Surrogate-model predictions

compound	theory	remark	result
Ibam Ti6Ge5(110) on R-3m Sr2NI(10-14)	estimated r2SCAN+rVV10	this method failed a lab check: work of separation	work of interfacial separation 1.49 J m-2
CoAl(110) bonded to fluorite-structured NiSi2(111)	estimated r2SCAN+rVV10	this method has passed no lab check, and failed one on pairs that react	work of separation (WoS) 3.11 J m-2
P4/mmm Ba2Nb5O9(001) on Pnma BiCuS2(001)	estimated r2SCAN+rVV10	this method failed a lab check: work of separation	work of interfacial separation 1.23 J m-2
P2_1/c MoO2(010) on Pnma InSbS3(001)	estimated r2SCAN+rVV10	this method failed a lab check: work of separation	work of interfacial separation 0.25 J m-2
Fd-3m YRh2(111) on Pm-3m NbIr3(111)	estimated r2SCAN+rVV10	-	work of interfacial separation 4.25 J m-2
Pnnm CaBr2(010) on F-43m GaN(110)	estimated r2SCAN+rVV10	-	work of interfacial separation 0.95 J m-2
CuAu(101) bonded to ZrO2-terminated cubic perovskite-structured BaZrO3(001)	estimated r2SCAN+rVV10	this method failed a lab check: a work of adhesion's change between two substrates	work of separation (WoS) 1.08 J m-2
Pmmn TaNi3(100) on Pm-3n Nb3Au(110)	estimated r2SCAN+rVV10	-	work of interfacial separation 4.51 J m-2
Pmmn RuB2(001) on C2/m TaSb2(001)	estimated r2SCAN+rVV10	-	work of interfacial separation 3.75 J m-2
P4_2/mnm TaO2(100) on Pa-3 PdAs2(111)	estimated r2SCAN+rVV10	-	work of interfacial separation 1.11 J m-2
Pm-3n Mo3Ga(110) on P3121 AlAsO4(10-12)	estimated r2SCAN+rVV10	this method failed a lab check: work of separation	work of interfacial separation 3.41 J m-2
P-3m1 NiTe2(0001) on R-3m LiPb(11-20)	estimated r2SCAN+rVV10	-	work of interfacial separation 0.77 J m-2
I4_1/amd Sn(101) on Fm-3m K2S(110)	estimated r2SCAN+rVV10	this method failed a lab check: work of separation	work of interfacial separation 0.7 J m-2
I4/mcm Mo5Si3(110) on Pm-3m TiRu(110)	estimated r2SCAN+rVV10	-	work of interfacial separation 4.48 J m-2
R-3m PdCoO2(01-12) on Pbca PdSe2(001)	estimated r2SCAN+rVV10	this method failed a lab check: work of separation	work of interfacial separation 0.87 J m-2
P4/nmm BaZrN2(001) on P3_121 BaZnO2(01-12)	estimated r2SCAN+rVV10	-	work of interfacial separation 0.82 J m-2
Pm-3m TbMg(110) on Pnnm FeP2(101)	estimated r2SCAN+rVV10	this method failed a lab check: work of separation	work of interfacial separation 3.21 J m-2
Pm-3m Sr3SnO(100) on P2_1/c La2SiO5(100)	estimated r2SCAN+rVV10	this method failed a lab check: work of separation	work of interfacial separation 1.43 J m-2
P6_3/mcm Y5Ge3(10-10) on P4/mmm TiAlN2(001) [rock salt (100)]	estimated r2SCAN+rVV10	-	work of interfacial separation 1.7 J m-2
Pm-3m HoTl(110) on P-31c Ti3O(10-10)	estimated r2SCAN+rVV10	-	work of interfacial separation 2.72 J m-2
Pm-3m LaB6(111) on C2/m TaSb2(001)	estimated r2SCAN+rVV10	-	work of interfacial separation 2.4 J m-2
P6222 NbSi2(0001) on C2/m HgCdO2(100)	estimated r2SCAN+rVV10	this method failed a lab check: work of separation	work of interfacial separation 2.06 J m-2
Fm-3m Au(110) on F-43m AlAs(100)	estimated r2SCAN+rVV10	this method failed a lab check: work of separation	work of interfacial separation 1.96 J m-2
Pm-3m ZrIr3(111) on R-3m Bi2Te3(0001)	estimated r2SCAN+rVV10	this method failed a lab check: work of separation	work of interfacial separation 1.74 J m-2